ML-r2SCAN+rVV10 predicts that amorphous Si62Ba24Y14 oxide (remark: a learned potential made the glass) has a formation energy per atom (E$_{form}$) of -3.23 eV atom⁻¹.

ML-r2SCAN+rVV10 predicts that amorphous Ta–Sn–Zr–O–N (22.2 at.% Ta, 6.5 at.% Sn, 2.2 at.% Zr, 61.5 at.% O and 7.6 at.% N) (remark: a learned potential made the glass) has a formation energy per atom (E$_{form}$) of -2.68 eV atom⁻¹.

ML-r2SCAN+rVV10 gives amorphous GeSe (atomic ratio Ge:Se = 4:96) (remark: a learned potential made the glass) a formation energy per atom (E$_{form}$) of 0.06 eV atom⁻¹.

ML-r2SCAN+rVV10 gives amorphous Si43Ga21Ge15Te21 (remark: a learned potential made the glass) a formation energy per atom (E$_{form}$) of 0.07 eV atom⁻¹.